# Machine-learning estimates for materials that may not exist (not simulated directly)

compound & space group & system & theory & remark & transition level above valence band (0/-1) [eV] \\
\hline
La₃CuSnSe₇ & P6₃ & Cu vacancy & ML-DD-RSH-CAM & further charges may be stable & 0.3 \\
AgMg₂AlSe₄ & I4̄2m & Re at the Al position & ML-r²SCAN with HSE06 band edges & further charges may be stable & 2.6 \\
MgSnAsP & I212121 & Al on Mg's site & ML-r²SCAN+rVV10 with HSE06 band edges & further charges may be stable & 1.8 \\
Ba₂GeS₄ & Ama2 & antisite Ge on the S sublattice & ML-r²SCAN+rVV10 with HSE06 band edges & further charges may be stable & 2.4 \\
CNAS (Ca₃Al₃NbSi₂O₁₄) & - & H at an interstitial site & ML-HSE06 hybrid DFT & further charges may be stable & 4.8 \\
InBO₂ & P3̄m1 & Si at the B position & ML-HSE06 hybrid DFT & further charges may be stable & 1.0 \\
K₆Na₂SiSn₃Te₁₂ & P1̄ & Al at the Sn position & ML-HSE06 hybrid DFT & further charges may be stable & 0.5 \\
BaCuAlSi₂S₇ & P3₁ & Ba vacancy & ML-r²SCAN with HSE06 band edges & further charges may be stable & 0.5 \\
indium antimonate & P2₁/c & Ni at the In position & ML-HSE06 hybrid DFT & further charges may be stable & 1.2 \\
Mg₂TeSe & Cm & N at the Se position & ML-r²SCAN+rVV10 with HSE06 band edges & further charges may be stable & 0.5 \\
Na₃NbTe₄ & P4̄3m & native Nb interstitial & ML-HSE06 hybrid DFT & further charges may be stable & 2.0 \\
CsSmTe₂ & R3̄m & Mg at the Sm position & ML-HSE06 hybrid DFT & further charges may be stable; 4f levels left out & 0.3 \\